Estimates, from a fitted model

Columns: ML-estimated electron work function [eV]; ML-estimated thermal conductivity [W/m·K]; ML-estimated heat of formation [eV per atom]
Cs3K2Gd3Te12Se3 | 3.82, 0.78, -1.1
neodymium lanthanum oxide (Nd0.8La0.2O0.96) | 2.80, 21.2, -3.1
Sb0.95P0.05 | 4.61, 10.9, -0.02
GePbS2 | 4.67, 0.84, -0.47
barium lanthanum cadmium oxide (Ba2La0.15Cd2.85O7) [I4/mmm] | 4.56, 1.33, -1.8
zirconium tantalum carbide (Zr0.94Ta0.06C0.96) | 3.91, 28.1, -1.1
strontium ruthenium iron oxide (Sr2Ru0.28Fe0.72O4) | 3.51, 2.33, -2.5
ZrS0.84Se1.16 | 5.28, 6.2, -1.6
Ce-Al compound CeAl6 [Pm-3m] | 3.67, 30.4, -0.31
CuH8C4I2N8 [P2_1/c] | 5.37, 1.92, -0.02
titanium iron arsenide (TiFe4As2) | 4.34, 4.42, -0.38
RbNa2Fe2 | 2.23, 12.0, 0.24
tantalum selenide (Ta2Se5) | 5.26, 2.18, -0.78
PdCuTeF | 5.05, 10.3, -0.8
HfO1.3Te0.7 | 4.59, 4.56, -2.8
Rb3Zn3SbP2 | 2.86, 2.23, -0.50
C4Se2BrN2F | 5.27, 1.67, 0.14
CuBi(PO3)2 | 5.40, 2.14, -1.9
Yb2CoS4 | 4.44, 1.96, -1.6
SnTe4V2 | 4.70, 1.23, -0.43
PbSi1.5Sb0.5Te4 | 5.07, 0.481, -0.24
Er-W compound ErW3 | 3.34, 27.7, 0.07
CsSrScI3Cl3 | 4.14, 0.64, -2.1
Pd-Ni compound Pd2Ni | 5.00, 94, -0.04
Na-Rb compound Na0.97Rb0.03 | 2.61, 100, 0.01
Ca3BaBr0.08O0.92 [Pm-3m] | 2.73, 11.5, -1.2
cesium dysprosium silver selenide (CsDy2Ag3Se5) | 4.45, 0.55, -1.3
O7V11 | 3.81, 11.9, -1.7
Pb-In compound Pb0.5In0.5 | 3.96, 31.4, -0.04
ZrC0.7735Si0.1365 | 3.67, 22.7, -1.0
Co-Ni compound Co0.3Ni0.7 | 4.87, 138, -0.03
Sb0.8Sn0.2 [R-3m] | 4.54, 14.4, -0.03